ML-GGA-PBEsol predicts that InZr2S4 in P2/m, #10 has a ρ(300 K) of 83 μΩ-cm. ML-r²SCAN gives Mg4Ta15Al6Zn30Pt2 in P-3m1, #164 a ρ(300 K) of 49 μΩ-cm. ML-r²SCAN gives EuSnPdPt in Fm-3m, #225 a ρ(300 K) of 37.3 μΩ-cm. ML-r²SCAN gives SbSe4 in P4/mcc, #124 a ρ(300 K) of 75 μΩ-cm. ML-r²SCAN predicts that Sr15Ni6Ge3Au10 in Fm-3m, #225 has a ρ(300 K) of 116 μΩ-cm. ML-PBEsol + spin-orbit coupling gives Nb3B2As in P63/mmc, #194 a ρ(300 K) of 29.8 μΩ-cm. ML-r²SCAN gives SrRh in Cmcm a ρ(300 K) of 26.4 μΩ-cm. ML-r²SCAN gives La8YSc7C16 in Fddd, #70 a ρ(300 K) of 130 μΩ-cm. ML-r²SCAN predicts that SiGa2Rh in Pnma, #62 has a ρ(300 K) of 43.3 μΩ-cm. ML-r²SCAN gives URu2Si2 in I4/mmm, #139 a ρ(300 K) of 28.4 μΩ-cm. ML-r²SCAN gives Sc2GaS in R-3m, #166 a ρ(300 K) of 32.6 μΩ-cm. ML-GGA-PBEsol predicts that Fe3As in Fm-3m has a ρ(300 K) of 22.2 μΩ-cm. ML-r²SCAN predicts that Hf3ZrMn9Zn2W12 in P1 has a ρ(300 K) of 117 μΩ-cm. ML-r²SCAN gives Th3Sc2Sn3BiAs3 in Cm, #8 a ρ(300 K) of 40.1 μΩ-cm. ML-r²SCAN predicts that La4YZn6Si12Pd2 in Pm, #6 has a ρ(300 K) of 44.9 μΩ-cm. ML-GGA-PBEsol gives Zr4CSi3 in R-3m, #166 a ρ(300 K) of 31.8 μΩ-cm. ML-GGA-PBEsol gives Sr2CaHf2N2 in P21/m, #11 a ρ(300 K) of 26.9 μΩ-cm. ML-r²SCAN gives SrMnC in P4/nmm, #129 a ρ(300 K) of 33.0 μΩ-cm. ML-r²SCAN gives NaAu2 in Fd-3m a ρ(300 K) of 10.3 μΩ-cm. ML-r²SCAN predicts that Al8Fe7CoRu8 in Pmmm, #47 has a ρ(300 K) of 27.3 μΩ-cm. ML-GGA-PBEsol gives NbIr2 in Fd-3m, #227 a ρ(300 K) of 78 μΩ-cm. ML-r²SCAN gives MgGe in P4/mmm, #123 a ρ(300 K) of 10.9 μΩ-cm. ML-r²SCAN predicts that FeMg5 in Cmmm has a ρ(300 K) of 18.2 μΩ-cm. ML-r²SCAN gives Zr2TaC2 in C2/m, #12 a ρ(300 K) of 23.8 μΩ-cm. ML-r²SCAN predicts that Ta3Te in Pm-3n, #223 has a ρ(300 K) of 38.0 μΩ-cm. ML-r²SCAN predicts that TiBeSi in Pnma, #62 has a ρ(300 K) of 21.9 μΩ-cm. ML-GGA-PBEsol gives LiHg3 in R32 a ρ(300 K) of 28.7 μΩ-cm. ML-r²SCAN gives Gd3Ni6Si2 in Im-3m, #229 a ρ(300 K) of 82 μΩ-cm. ML-GGA-PBEsol gives SrCo2Si2 in I4/mmm, #139 a ρ(300 K) of 14.3 μΩ-cm. ML-r²SCAN gives Ta2W3N6 in P63/mcm, #193 a ρ(300 K) of 74 μΩ-cm. ML-r²SCAN predicts that YPt3 in Pm-3m, #221 has a ρ(300 K) of 13.0 μΩ-cm. ML-r²SCAN gives Y2Al3Ag21Te2O3 in P4/nmm, #129 a ρ(300 K) of 20.0 μΩ-cm.